Provenance: each value below was estimated by a machine-learned model emulating the named method, and none was calculated or measured. Some random noise has been added.

The entry for the Nb(110)/Ta₂C(0001) interface after the addition of 3.0 atoms/nm² of F (remark: not checked against measurements) records the ML-predicted r2SCAN relaxed adhesion energy (work per area to split the interface, minimized over which surface keeps the impurity) as 3.6 J/m2.
Going by ML-predicted r2SCAN, the best-site segregation energy (interface minus semiconductor interior) for the Bi-on-Ge substitution at the interface of Ge(111) with an overlayer of PdSi (remark: an idealized interface) should be -0.99 eV.
With the ML-predicted r2SCAN functional, the segregation energy (minimum dopant energy over interface sites minus its energy within the semiconductor) for one Au atom in an interstitial position at the Si(001) face beneath a layer of ZrW₂ (relaxed from COD 1540828) (remark: an idealized interface) works out to -2.9 eV.
As for the O_i defect at the buried interface of a-AlO₁.₂₉N₀.₁₄-covered Si(001) (remark: an idealized interface; a learned potential made the glass), the dopant segregation energy with ML-predicted r2SCAN comes out at -1.6 eV.
The ML-predicted HSE06 number for the complex binding energy for neutral pair from neutral constituents (positive = bound) of the Co–Mo complex (Co_i–Mo_i) in Si-I is 1.5 eV.
ML-predicted HSE06 puts the binding energy (positive if they attract) (between neutral defects) for the (Sr<sub>Si</sub>–Zn<sub>Si</sub>) defect complex in zinc-blende SiGe (ordered mixed crystal) at about 0.67 eV.
If you need the pair binding energy (> 0 is attractive) for neutral pair from neutral constituents for the Na<sub>i</sub>-S<sub>i</sub> associate in zinc-blende ZnS (F-43m), ML-predicted HSE06 gives 2.4 eV.
Turning to a vacancy whose nearest neighbours include two Ge and two Sb in diamond cubic Si (remark: all defects neutral), the ML-predicted HSE06 cumulative binding energy amounts to 3.94 eV.
In ML-predicted HSE06, the trapping energy (energy released when the neutral cluster binds one more neutral interstitial) associated with the complex formed when an extra Ru atom between lattice sites joins the Zn2V complex in diamond cubic Si (Fd-3m) is 2.5 eV.
With ML-predicted HSE06, the E$_{bind}$ (neutral pair from neutral constituents, energy released on pairing) for a pair made of B at an interstitial site and a substitutional Fe atom ($\mathrm{B_{i}}$–$\mathrm{Fe_{Ge}}$) in diamond-cubic germanium is about 2.2 eV.
For the Sn(100)/baddeleyite-structured HfO₂(001) interface with 11.4 H atoms per square nanometre (remark: this method failed a lab check: a work of adhesion's change between two substrates), we find the ML-predicted r²SCAN+rVV10 relaxed adhesion energy (work per area to split the interface, minimized over which surface keeps the impurity) to be about 0.5 J/m2.
The ML-predicted HSE06 result for the binding energy (positive if they attract) (between neutral defects) of a Mn(i)-As(Ge) pair in Ge (germanium) is 0.5 eV.
In the ML-predicted r²SCAN+rVV10 description of a layer of Ga(010) on a substrate of WSi₂(101) with 2.5e14 atoms/cm² of Si sandwiched between them (remark: this method has passed no lab check, and failed one on pairs that react), the relaxed work of separation is 1.87 J/m2.
